Properties predicted by machine learning (not simulated directly):

[ML-r2SCAN with HSE06 band edges] β-Ga2O3(100) covered by HfNi2Ga (remark: this method failed a lab check): n-type Schottky barrier height = 0.1 eV
[ML-r2SCAN meta-GGA] SeNiCoO4(001) surface (Imma, No. 74): ionization energy = 5.4 eV
[ML-r2SCAN with HSE06 band edges] Rb2Y2Co2SeS6 (Amm2, No. 38), Ni-on-Co substitution (Ni_Co) (remark: further charges may be stable): (+1/0) thermodynamic transition level above the valence band edge = 0.5 eV
[ML-HSE06 hybrid DFT] RbTmP4O12(010) surface (P21/c, No. 14), from the bulk band edges (remark: 4f levels left out): ionization energy = 9.4 eV
[an ML model of a dielectric-dependent hybrid + SOC] PbTiO3/LaGaO3 heterojunction on LaInO3(001) (remark: this method failed a lab check): valence band offset ΔEv (positive if lower in LaGaO3) = 1.0 eV
[ML-r2SCAN+rVV10] Pna21 ZnSiN2(010) on Pnma Sr2Sn(100) (remark: this method failed a lab check): work of separation W_sep = 1.5 J/m²
[ML-r2SCAN meta-GGA] solid solution of zinc in aluminum at a temperature of 800 K: GB segregation free energy = -0.2 eV
[ML-r2SCAN meta-GGA] BaHfSi3O9 (P-6c2, No. 188): static dielectric constant κ = 8